Q: What does ML-r2SCAN with HSE06 band edges give for a V3Ir/c-BN(110) Schottky junction (remark: this method failed a lab check)?
A: The n-SBH is 3.01 eV.